Calculated results with some random noise added

formula & space group & case & functional & remark & result \\
\hline
HfO2 & Pca21 & As migration by the interstitial mechanism, polar orthorhombic, charge -1 & approximate HSE06 hybrid DFT & - & migration barrier E$_{m}$ in the [1 0 0] direction 0.75 eV \\
α-Al$_{2}$O$_{3}$ & R-3c & Hf$_{\mathrm{Al}}$–O$_{\mathrm{i}}$ complex & approximate HSE06 hybrid DFT & the host may rearrange around Hf_Al–O_i(-2); the host may rearrange around Hf_Al–O_i(-3); at or just beyond a band edge in HSE06 & (3-/2-) thermodynamic transition level above the valence band edge 8.24 eV \\